Estimated by a model fitted to DFT

{"compound": "wurtzite GaN", "system": "S on N's site next to interstitial F", "method": "surrogate HSE06", "remark": "shallow levels aren't counted", "position of the +2/0 level above the VBM [eV]": 0.26}
{"compound": "zinc-blende GaAs", "system": "nearest-neighbor pair of a H_i interstitial and a Ge atom occupying a Ga site", "method": "ML-predicted HSE06", "fixed-charge binding energy (q = 0) [eV]": 0.75}
{"compound": "hexagonal La2O3", "system": "complex of I substituting for O and the P_La substitutional defect at nearest-neighbour separation", "method": "estimated HSE06", "remark": "shallow levels aren't counted", "+1/-1 charge-state transition energy above the VBM [eV]": 4.11}
{"compound": "4H-SiC", "system": "complex of P at a C site and Te substituting for C", "method": "surrogate HSE06", "remark": "shallow levels aren't counted", "transition level above valence band (+3/+1) [eV]": 2}
{"compound": "zinc-blende ZnTe", "system": "+1 state of diffusing La interstitials", "method": "ML-r2SCAN", "migration enthalpy [eV]": 1.24}
{"compound": "bulk 2H-MoS2", "system": "chlorine at a sulfur site paired with interstitial cobalt", "method": "ML-HSE06", "remark": "shallow levels aren't counted", "transition level above valence band (+2/+1) [eV]": 0.47}
{"compound": "rutile SnO2", "system": "tantalum replacing a tin atom paired with interstitial carbon", "method": "estimated HSE06", "reaction energy gain for Ta_Sn(+1) + C_i(0) → Ta_Sn–C_i(+1) [eV]": 0.54}
{"compound": "α-Al2O3", "system": "C_O substitutional defect in the first coordination shell of In at a site normally held by Al", "method": "surrogate HSE06", "remark": "shallow levels aren't counted", "+3/+2 thermodynamic level (from VBM) [eV]": 2.12}